# Neural-network predictions for materials that may not exist (not simulated directly)

formula & symmetry & case & theory & remark & result \\
\hline
(100)-oriented U$_{3}$HgS surface & Pnma & - & ML-r2SCAN & - & surface energy σ 1.14 J m⁻² \\
Ga$_{2}$TeSe$_{2}$ & I4$_{1}$md & - & ML-DD-RSH-CAM with spin-orbit coupling & - & estimated band gap E$_{g}$ 2.92 eV \\
FeTaPt & Pmmn & - & ML-r2SCAN & - & K$_{0}$ 214 GPa \\
lithium orthogermanate & Cmcm & substitutional chlorine on the oxygen site ($\mathrm{Cl_{O}}$) & ML-r2SCAN with HSE06 band edges & further charges may be stable & charge-state transition level (+1/0) referenced to the VBM 4.57 eV \\
trigonal BiGaWO6 & P-31c & - & ML-r2SCAN, averaged at 300 K, over all directions & - & direction-averaged hole mass 0.53 m₀ \\
Sm$_{2}$Ga$_{2}$Te & P-4 & - & ML-r2SCAN & - & K$_{0}$ 68 GPa \\
HfZrN$_{2}$IBr & P2$_{1}$/m & antisite bromine on the nitrogen sublattice ($\mathrm{Br_{N}}$) & ML-r2SCAN with HSE06 band edges & further charges may be stable & charge-state transition level (+1/0) referenced to the VBM 1.82 eV \\
In$_{0.0625}$Al$_{0.3125}$Ga$_{0.625}$Sb/AlSb interface, coherently strained to (001)-oriented InAs & - & - & ML-HSE06 + SOC & this method failed a lab check & ΔE$_{v}$ (first layer relative to the second layer) 0.34 eV \\
AgNbO3/Ba0.5Sr0.5Hf0.75Ti0.25O3 on PbSn0.75Ti0.25O3(001) & - & - & an ML model of a dielectric-dependent hybrid + SOC & this method failed a lab check & ΔE$_{c}$ (second layer relative to the first layer) 1.37 eV \\
Pu3O4F & Cmcm & (111) surface & ML-PBEsol & - & E$_{vac}$ − E$_{F}$ 2.97 eV \\
film of Ti$_{2}$AlC (0001) [P6$_{3}$/mmc] on Sm$_{2}$O$_{2}$Te (101) [I4/mmm] & - & - & ML-r2SCAN+rVV10 with HSE06 band edges & this method failed a lab check; 4f levels left out & φ$_{Bn}$ 0.07 eV \\
CaSn0.75Ti0.25O3/LaIn0.5Lu0.5O3 on LaGa0.75Sc0.25O3(001) & - & - & an ML model of a dielectric-dependent hybrid + SOC & this method failed a lab check & ΔE$_{v}$ (first layer relative to the second layer) -0.96 eV \\